Estimates for ideal, clean interfaces

Task: estimate the ML-r2SCAN+rVV10 result for rhombohedral NaLuS2 (10-14) with a cubic Rb2Te (110) overlayer.
Answer: work of separation W_sep 0.3 J/m^2

Q: What does ML-r2SCAN+rVV10 give for monoclinic NdS2 (100) with a cubic VFeSb (100) overlayer?
A: The work of separation W_sep is 2 J/m^2.

Q: What does ML-r2SCAN+rVV10 give for body-centered cubic Nb (100) with a cubic HfRu (111) overlayer?
A: The work of separation W_sep is 4.7 J/m^2.

Q: What does ML-r2SCAN+rVV10 give for tetragonal Nb5Se4 (110) with a C11b TaNi2 (001) overlayer?
A: The work of separation W_sep is 2.2 J/m^2.

Task: estimate the ML-r2SCAN+rVV10 result for I-42d CdSnAs2(100) on C2221 BaNb2O6(001).
Answer: work of separation W_sep 0.4 J/m^2

Q: What does ML-r2SCAN+rVV10 give for the interface between Hf (0001) and Ta2Si (112) (remark: this method has passed no lab check, and failed one on pairs that react)?
A: The work of separation W_sep is 4.3 J/m^2.

Q: What does ML-r2SCAN+rVV10 give for the interface between Rh (111) and MgTiO3 (0001) (remark: this method failed a lab check: a work of adhesion's change between two substrates)?
A: The work of separation W_sep is 1.1 J/m^2.

Q: What does ML-r2SCAN+rVV10 give for P63/mmc Cd(10-11) on P-62m TaN(10-11)?
A: The work of separation W_sep is 1.7 J/m^2.

Task: estimate the ML-r2SCAN+rVV10 result for orthorhombic Sr2Nb2O7 (010) with a L12-ordered CuAu3 (110) overlayer (remark: this method failed a lab check: work of separation).
Answer: work of separation W_sep 1 J/m^2

Q: What does ML-r2SCAN+rVV10 give for cubic ScN (100) with an orthorhombic Ag2BaSnS4 (001) overlayer?
A: The work of separation W_sep is 0.7 J/m^2.

Q: What does ML-r2SCAN+rVV10 give for orthorhombic SrZnO2 (001) with a cubic ScAl3 (111) overlayer (remark: this method failed a lab check: work of separation)?
A: The work of separation W_sep is 1.6 J/m^2.

Q: What does ML-r2SCAN+rVV10 give for hexagonal TaSi2 (10-10) with a cubic V3Sb (100) overlayer?
A: The work of separation W_sep is 4.1 J/m^2.

Task: estimate the ML-r2SCAN+rVV10 result for cubic Li2S (110) with a body-centered cubic Mo (111) overlayer (remark: this method failed a lab check: work of separation).
Answer: work of separation W_sep 1.5 J/m^2

Task: estimate the ML-r2SCAN+rVV10 result for hexagonal InGaO3 (0001) with an orthorhombic YGe3 (010) overlayer (remark: this method failed a lab check: work of separation).
Answer: work of separation W_sep 2.4 J/m^2

Q: What does ML-r2SCAN+rVV10 give for tetragonal InGaSb2 (001) [zincblende (100)] with a cubic TbHg (110) overlayer (remark: this method failed a lab check: work of separation)?
A: The work of separation W_sep is 1.7 J/m^2.

Task: estimate the ML-r2SCAN+rVV10 result for cubic LaRh2 (110) with a face-centered cubic Au (110) overlayer.
Answer: work of separation W_sep 3.1 J/m^2

Q: What does ML-r2SCAN+rVV10 give for trigonal GeO2 (10-10) with a cubic TiIr3 (111) overlayer (remark: this method failed a lab check: work of separation)?
A: The work of separation W_sep is 3.4 J/m^2.

Task: estimate the ML-r2SCAN+rVV10 result for monoclinic Cu2SnS3 (010) with a CrB-type TaB (001) overlayer (remark: this method failed a lab check: work of separation).
Answer: work of separation W_sep 2.7 J/m^2

Task: estimate the ML-r2SCAN+rVV10 result for I4/mcm TiSb2(110) on P63mc MoN(11-20).
Answer: work of separation W_sep 2.9 J/m^2

Task: estimate the ML-r2SCAN+rVV10 result for tetragonal NiSi3P4 (102) with a rhombohedral CaCN2 (01-12) overlayer.
Answer: work of separation W_sep 1 J/m^2

Task: estimate the ML-r2SCAN+rVV10 result for R-3m PtCoO2(01-12) on Pm-3m NdHg(111).
Answer: work of separation W_sep 2.9 J/m^2

Task: estimate the ML-r2SCAN+rVV10 result for Pnna GeAsSe(001) on I4/mmm OsAl2(001).
Answer: work of separation W_sep 1 J/m^2

Task: estimate the ML-r2SCAN+rVV10 result for AlB2-type YbSi2 (11-20) with a face-centered cubic Al (110) overlayer.
Answer: work of separation W_sep 1.3 J/m^2

Task: estimate the ML-r2SCAN+rVV10 result for tetragonal Ir3Si (101) with a L12 NbRh3 (111) overlayer.
Answer: work of separation W_sep 5.5 J/m^2